## Cmcm CaPtO₃(010) on P4/nmm AcOCl(001)
ML-r2SCAN+rVV10 with HSE06 band edges results
valence band lineup (film measured from the substrate): 2.41 eV

## Fd-3m ZnAl₂O₄(100) on R-3m BaSiF₆(11-20)
ML-r2SCAN+rVV10 with HSE06 band edges results
valence band lineup (film measured from the substrate): 2.21 eV

## I4/mmm Ba₂PbO₄(001) on Pnma SrH₂(001)
ML-r2SCAN+rVV10 with HSE06 band edges results
valence band lineup (film measured from the substrate): -0.67 eV

## P63/mmc InGaO3(11-20) on P-4m2 AlInAs2(001) [zincblende (100)]
ML-r2SCAN+rVV10 with HSE06 band edges results
valence band lineup (film measured from the substrate): -2.47 eV

## Pnma SrGd₂O₄(001) on Fm-3m LaP(100)
ML-r2SCAN+rVV10 with HSE06 band edges results
remark: 4f levels left out
valence band lineup (film measured from the substrate): -2.92 eV

## P2₁/c Ba₂TiO₄(10-1) on P4₂/mnm SnO₂(101)
ML-r2SCAN+rVV10 with HSE06 band edges results
valence band lineup (film measured from the substrate): 0.24 eV

## R-3m RbSmSe₂(11-20) on R-3m NaYS₂(0001)
ML-r2SCAN+rVV10 with HSE06 band edges results
remark: 4f levels left out
valence band lineup (film measured from the substrate): 0.55 eV

## Fm-3m RbF(100) on Pnnm FeAs2(101)
ML-r2SCAN+rVV10 with HSE06 band edges results
valence band lineup (film measured from the substrate): -3.44 eV